Neural-network predictions for real and hypothetical materials (not first-principles results):

| crystal | space group | system | method | remark | result |
|---|---|---|---|---|---|
| Ir<sub>2</sub>CoNiO<sub>6</sub> | Pmn2<sub>1</sub> | - | ML-r2SCAN+U | - | plasma frequency 1.31 eV |
| CsCl-type PdHf | - | - | ML-DFT-r2SCAN | - | shear modulus 28.9 GPa |
| TiMg<sub>2</sub>B<sub>4</sub> | Pm | - | ML-DFT-PBEsol | - | shear modulus 105 GPa |
| amorphous Se53Ga25Mg22 oxide | - | - | ML-DFT-r2SCAN | a learned potential made the glass | static dielectric constant 8.6 |
| Sr2Nb5O9 | P4/mmm | neutral O vacancy, O-rich | ML-DFT-r2SCAN | - | defect formation energy 5.94 eV |
| Sn<sub>3</sub>Ni<sub>3</sub>S<sub>8</sub> | R-3m | - | ML-DFT-HSE06 | - | estimated band gap 0.00 eV |
| NiSiTeO6 | P-31c | - | ML-r2SCAN+U | - | energy of formation -1.79 eV per atom |
| bilayer InOI | - | - | ML-r2SCAN+rVV10 | this method failed a lab check | work of separation 0.227 J/m² |
| bilayer Ru3Se4Cl | - | - | ML-r2SCAN+rVV10 | this method failed a lab check | work of separation 0.415 J/m² |
| La4Ir5In | P4/mmm | - | ML-DFT-r2SCAN | - | energy of formation -0.54 eV per atom |
| Y<sub>3</sub>AsSe<sub>2</sub> | Immm | - | ML-DFT-r2SCAN | - | resistivity at 300 K 22.5 μΩ cm |
| AsBO<sub>4</sub> | I4<sub>1</sub>/amd | - | ML-DFT-r2SCAN | - | shear modulus 112 GPa |
| YLa<sub>3</sub>O<sub>6</sub> | P2/c | - | ML-r2SCAN+U | - | bulk modulus 123 GPa |
| GaAsSb (Sb content 37.5%)/InAsP (P content 62.5%) heterojunction grown on In<sub>0.9375</sub>Ga<sub>0.0625</sub>P(001) | - | - | ML-HSE06 + spin-orbit coupling | this method failed a lab check | electron barrier from the first layer into the second -0.26 eV |
| Ni<sub>3</sub>P (110) on an AgInS<sub>2</sub> (110) substrate, lattice match 2 | - | - | ML-r2SCAN+rVV10 with HSE06 band edges | this method failed a lab check | electron barrier 0.22 eV |
| Hf<sub>3</sub>Ge<sub>8</sub>Zn<sub>5</sub> | Pm-3m | - | ML-DFT-PBEsol | - | bulk modulus 104 GPa |
| PdCeGe<sub>3</sub> | P6<sub>3</sub>/mmc | - | ML-DFT-r2SCAN | - | estimated band gap 0.00 eV |
| VYBa<sub>2</sub>O<sub>6</sub> | Fm-3m | - | ML-r2SCAN+U | - | energy of formation -3.20 eV per atom |
| GaCo<sub>3</sub>Ti<sub>4</sub> | P4/mmm | - | ML-DFT-r2SCAN | - | plasma frequency 2.89 eV |
| YLu<sub>15</sub>O<sub>16</sub>Se<sub>8</sub> | Cm | - | ML-DFT-HSE06 | without LO-TO splitting | top optical phonon 618 cm⁻¹ |
| Nb2O5 | Pnma | - | ML-r2SCAN+rVV10 | - | mean electron mass 1.05 electron masses |
| MgSnN3 | P21/c | (120) surface, from the bulk band edges | ML-DFT-HSE06 | - | ionization potential 5.25 eV |
| monolayer ZrS3 on Cu(110) | - | - | ML-r2SCAN+rVV10 | - | unrelaxed work of separation 1.98 J/m² |
| a-Mg–B–O–N (34.1 at.% Mg, 13.9 at.% B, 45.7 at.% O and 6.2 at.% N) | - | - | ML-r2SCAN+rVV10 | a learned potential made the glass | Young's modulus 109 GPa |